# Surrogate-model predictions for possibly hypothetical materials

Y6Pt2Se3Au (space group C2/m); ML-r2SCAN+rVV10; ε2 at 0.5 eV excluding the intraband (Drude) term: 57
Dy2Mg3ZnGe4 (space group P-4m2); ML-DFT-r2SCAN; ε2 at 0.5 eV excluding the intraband (Drude) term: 32.2
Zn2WB6 (space group P6/mmm); ML-DFT-r2SCAN; ε2 at 0.5 eV excluding the intraband (Drude) term: 22.3
Pd6Pt2Zn (space group C2/m); ML-DFT-r2SCAN; ε2 at 0.5 eV excluding the intraband (Drude) term: 147
HfNiCr6 (space group P4/mmm); ML-DFT-r2SCAN; ε2 at 0.5 eV excluding the intraband (Drude) term: 40.0
SrTbGa4Sn2 (space group P-6m2); ML-DFT-r2SCAN; ε2 at 0.5 eV excluding the intraband (Drude) term: 65
Ir3HfGa2 (space group P-3m1); ML-DFT-r2SCAN; ε2 at 0.5 eV excluding the intraband (Drude) term: 40.0
In4CoRhY2 (space group Amm2); ML-DFT-r2SCAN; ε2 at 0.5 eV excluding the intraband (Drude) term: 53
Ga2AlCa2Si9 (space group P6/mmm); ML-DFT-r2SCAN; ε2 at 0.5 eV excluding the intraband (Drude) term: 39.2
Mg2La3Ge4 (space group C2/m); ML-DFT-r2SCAN; ε2 at 0.5 eV excluding the intraband (Drude) term: 30.2
LaZrPd2Cu2Ga2 (space group P-4m2); ML-DFT-r2SCAN; ε2 at 0.5 eV excluding the intraband (Drude) term: 60
FeCuTiMg (space group P4mm); ML-DFT-r2SCAN; ε2 at 0.5 eV excluding the intraband (Drude) term: 52